Properties predicted by machine learning for known or invented materials

Calculations on TaB2 deposited on Si (110) with ML-r²SCAN yield an interface energy of 1.1 J/m². With ML-r²SCAN, we obtain for VRh deposited on Ga2AsSb (110) an interface energy of 0.3 J/m². With ML-r²SCAN, we obtain for YPt3 deposited on InAlAs2 (110) an interface energy of 0.2 J/m². Calculations on YGe deposited on AlN (0001) with ML-r²SCAN yield an interface energy of 1.8 J/m². Calculations on CoSn2 deposited on diamond (111) with ML-r²SCAN yield an interface energy of 3.4 J/m². With ML-r²SCAN, we obtain for Gd5Si3 on InP(110) an interface energy of -1.2 J/m². With ML-r²SCAN, we obtain for TiCo3 deposited on InGaAs2 (001) an interface energy of 1.0 J/m². Calculations on ScNiGa2 deposited on ZnS (110) with ML-r²SCAN yield an interface energy of 0.0 J/m². Calculations on Nb3Ir deposited on AlGaN2 (10-10) with ML-r²SCAN yield an interface energy of 1.5 J/m². With ML-r²SCAN, we obtain for ZrB12 deposited on InAs (110) an interface energy of 1.7 J/m². Calculations on NiBi2 deposited on ZnO (10-10) with ML-r²SCAN yield an interface energy of 0.9 J/m². Calculations on Co deposited on ZnO (0001) with ML-r²SCAN yield an interface energy of 2.5 J/m². With ML-r²SCAN, we obtain for HfRh3 deposited on diamond (001) an interface energy of 4.0 J/m². With ML-r²SCAN, we obtain for Mo on AlGaAs2(001) an interface energy of 1.5 J/m². With ML-r²SCAN, we obtain for CuAl2 on InGaAs2(001) an interface energy of 0.7 J/m². Calculations on HfB2 deposited on Si (111), with Ti segregation with ML-r²SCAN yield an interface energy of 1.3 J/m². Calculations on YZn12 deposited on CdTe (001) with ML-r²SCAN yield an interface energy of 0.5 J/m². Calculations on TiS deposited on c-BN (001) with ML-r²SCAN yield an interface energy of 3.0 J/m². Calculations on Mo2N deposited on GaAs (110) with ML-r²SCAN yield an interface energy of 1.3 J/m². Calculations on V2Ga5 deposited on Si (001) with ML-r²SCAN yield an interface energy of 1.1 J/m². Calculations on TiSe deposited on Ge (001) with ML-r²SCAN yield an interface energy of 0.9 J/m². With ML-r²SCAN, we obtain for BeCu deposited on InGaP2 (110) an interface energy of 1.2 J/m². With ML-r²SCAN, we obtain for FeGe on β-Ga2O3(100) an interface energy of 2.0 J/m². With ML-r²SCAN, we obtain for Pd2B on H-terminated diamond(001) an interface energy of 1.5 J/m².